Calculated results with some random noise added

{"formula": "m-HfO2", "case": "1NN complex of S occupying one O site with the S_O substitutional defect", "xc": "approximate HSE06", "remark": "a level of S_O–S_O may be missing", "+2/0 thermodynamic level below the CBM [eV]": 2.84}